Wherever a method is named below, the value is a machine-learned estimate of what it would give, not a calculation or measurement. Some random noise has been added.

The relaxed work of separation for RuO2 (110) covered first with 11.2 atoms/nm² of B and then with In (101) (remark: this method has passed no lab check, and failed one on pairs that react), according to ML-predicted r2SCAN+rVV10, is 1.1 J/m².
With the ML-predicted HSE06 functional, the E_b (neutral defects, energy cost of separating the pair) for a H interstitial next to a Pd interstitial (H_i–Pd_i) in θ-Al2O3 (C2/m, no. 12) works out to 1.3 eV.
For a substitutional Sn atom at the Ir2Si/SiGe (110) interface (remark: an idealized interface), the interface segregation energy expected from ML-predicted r²SCAN is about -0.4 eV.
For the relaxed separation work for a layer of Bi (0001) on a substrate of baddeleyite-type ZrO2 (001) with N at a coverage of 2.17 ML sandwiched between them (remark: not checked against measurements), the ML-predicted r²SCAN value is about 0.1 J/m².
Here the E_bind (neutral pair from neutral constituents, positive if bound) for the H_Ge-Li_i complex in Ge is given by ML-predicted HSE06 as 1.5 eV.
Q: What is the ML-predicted HSE06 trapping energy (energy released when the neutral cluster binds one more neutral interstitial) for the B_i defect attached to the vacancy-dopant cluster BeV in diamond-cubic Ge (Fd-3m, no. 227)? A: 5.2 eV.
This section concerns the $\mathrm{Na_{Si}}$–$\mathrm{Na_{i}}$ pair in β-silicon nitride, whose E$_{bind}$ (neutral defects, energy cost of separating the pair) in ML-predicted HSE06 is 5.2 eV.
Question: For Ag (001)/ZnO (10-10) with F at an areal density of 5.0 nm^-2 between film and substrate (remark: not checked against measurements), what is the relaxed separation work in ML-predicted r²SCAN? Answer: 0.8 J/m².
System: a single B atom replacing Si sitting between the Lu film and the SiGe (110) surface (remark: an idealized interface); functional: ML-predicted r²SCAN; interfacial segregation energy (energy at the preferred interface site, taking the semiconductor interior as zero): -1.2 eV.
Here the interstitial detachment energy (cost of moving the added interstitial far from the cluster, all species neutral) for the complex formed when interstitial Li joins the Bi3V complex in silicon is given by ML-predicted HSE06 as 0.9 eV.
This section concerns interstitial Mn next to interstitial Nb in theta-Al2O3 (C2/m), whose pair binding energy (neutral defects, positive = bound) in ML-predicted HSE06 is 3.0 eV.
